Output of a DFT surrogate for possibly hypothetical materials (not simulated directly):

When glassy Ga42Si10Te28Se20 is calculated with ML-r²SCAN+D3 (remark: a learned potential made the glass), the formation energy is -0.35 eV/atom.
When a (102)-oriented surface of bismuth tin fluoride BiSnF5 in P21 is calculated with ML-r²SCAN+rVV10, the ionization energy is 6.66 eV.
When amorphous Te69B19Al9Fe3 oxide is calculated with ML-r²SCAN+rVV10 (remark: a learned potential made the glass), the formation energy is -1.50 eV/atom.
When ScIn4C2 in I-43d is calculated with ML-r²SCAN, the energy of formation is -0.04 eV/atom.